| Formula | Space group | System | Functional | Remark | Result |
|---|---|---|---|---|---|
| NaTi2(AsO4)3 | R-3c | - | ML-HSE06 | - | predicted band gap 4.48 eV |
| monoclinic Bi₂Al₄O₉(010) slab | Cc, #9 | - | ML-r2SCAN | - | ionization potential (IP) 6.18 eV |
| BaGeTeO6 | P312 | Mn on Ge's site | ML-HSE06 | further charges may be stable | (0/1-) defect level above the top of the valence band 3.21 eV |
| orthorhombic CeSrO₂Te | Cmcm, #63 | - | ML-HSE06 | - | predicted band gap 1.33 eV |
| monoclinic Au₈YbCa₃Ba₄(113̄) slab | C2/m, #12 | - | ML-LDA | - | vacuum work function 2.82 eV |
| monolayer GeS on CoSi2(111) | - | - | ML-r2SCAN+rVV10 | - | unrelaxed work of separation W_sep 1.18 J/m² |
| single-layer Bi₂Te₃ contacted by In(001) | - | - | ML-r2SCAN+rVV10 with HSE06 band edges | this method failed a lab check | electron barrier height -0.75 eV |
| trigonal Ga₂Pt₂Gd(0001) slab | P3̄m1, #164 | - | ML-r2SCAN | - | vacuum work function 4.26 eV |
| orthorhombic As₂Ga₄O₉ | Pbam, #55 | single Ga ↔ As site swap, charge: 0 | ML-r2SCAN | - | ΔE for site exchange of a nearby atom pair 2.20 eV |
| beta-wolfram | - | Sb as a dilute alloying solute | ML-r2SCAN | - | dissolution energy from the elemental solute 1.92 eV |
| rhombohedral Sc₃ZrB₇ | R3̄m, #166 | boron vacancy hopping, path: the easiest | ML-r2SCAN on a learned potential's paths | - | Em 2.30 eV |
| monoclinic Mo₇Sr₉O₂₄ | C2/m, #12 | - | ML-r2SCAN | - | ρ(300 K) 40.1 μΩ·cm |